Source of all values: a machine-learned model estimating the named method's output, not calculations or measurements. Some random noise has been added.

Our ML-estimated HSE06 estimate of the neutral complex binding energy for the product of the vanadium interstitial falling into the V_Al defect in zinc-blende AlAs is 4.62 eV.
Within the ML-estimated r2SCAN+rVV10 approximation, the work of adhesion (energy per area to part the interface into relaxed surfaces, leaving the impurity where the energy is lower) for an overlayer of Au(001) on Y2SiO5(-111) (X2 oxyorthosilicate structure) with B at a coverage of 0.45 ML at the buried interface (remark: this method failed a lab check: a work of adhesion's change between two substrates) takes the value 1.4 J/m².
Property: neutral complex binding energy; system: the Al interstitial immediately neighbouring the Pd_Ge substitutional defect in SiGe, ordered as zinc blende (the real alloy is random); ML-estimated HSE06 value: 2.36 eV.
For reference, the ML-estimated r2SCAN+rVV10 relaxed work of adhesion for the Os(0001)/MnP-type NiGe(111) interface with an amount of O equivalent to 0.15 ML (remark: this method has passed no lab check, and failed one on pairs that react) is 3.2 J/m2.
Evaluating the pair stabilization energy (energy saved by combining two neutral defects into a neutral complex) for the nearest-neighbour configuration of one As atom in place of a host N atom and Cl at an interstitial site in wurtzite AlN with ML-estimated HSE06 gives 0.3 eV.
The relaxed work of separation that ML-estimated r2SCAN+rVV10 assigns to Pt(111) on TiO2(110) (rutile structure) with Mn at a dose of 9.1e14 cm^-2 where the two meet (remark: this method failed a lab check: a work of adhesion's change between two substrates) is 2.3 J/m².
Note that the ML-estimated r2SCAN+rVV10 relaxed work of separation (cost per unit area of detaching the film, with the impurity on the more favourable face) for Hf(0001) on CoSi(001) (FeSi structure) with F impurities at 3.1e14 cm⁻² between them (remark: this method has passed no lab check, and failed one on pairs that react) is 3.28 J/m2.
The table lists the ML-estimated r2SCAN+rVV10 relaxed adhesion energy (work per area to split the interface, minimized over which surface keeps the impurity) for Y(0001) on Mo-ended CuAl2-type Mo2B(001) with S impurities at 1.2e15 cm⁻² trapped beneath the film (remark: this method has passed no lab check, and failed one on pairs that react) as about 1.84 J/m2.
